Estimated by a model fitted to DFT

| Compound | Theory | Work of separation per unit area [J m-2] |
|---|---|---|
| MoSi2(110)/NbC(100) interface | estimated r2SCAN+rVV10 | 2.34 |
| Li2O(111)/CdCl2(0001) interface | estimated r2SCAN+rVV10 | 0.23 |